Surrogate-model predictions

tetragonal Nb5Si3(101) with an orthorhombic Hf3AlN(001) overlayer by ML-predicted r2SCAN+rVV10 -> work of separation 4 J/m²